Note: every value here is a machine-learned estimate of the named method's result; none was calculated or measured. Some random noise has been added.

[ML-estimated HSE06 hybrid DFT] The binding energy (positive if they attract) (between neutral defects) for an interstitial Ni atom next to H on the As site in zinc-blende AlAs (F-43m) is 2.6 eV.
The ML-estimated r2SCAN meta-GGA bulk-to-interface transfer energy (dopant energy at the best interface site minus that in the semiconductor) for an extra zinc atom between lattice sites at an interface site in the Ti$_3$Pt$_5$ (relaxed from COD 1522192)/Si (111) stack (remark: an idealized interface) is -1.83 eV.
The short answer is that the ML-estimated r2SCAN meta-GGA bulk-to-interface segregation energy for ZrRh$_3$ on Si (001) with an extra zirconium atom between lattice sites at the interface (remark: an idealized interface) is about -2.8 eV.
Our ML-estimated HSE06 hybrid DFT estimate of the E_b (isolated defects minus complex) for neutral defects for the Ba-S pair (Ba_Si–S_i) in diamond cubic Si is about 2.2 eV.
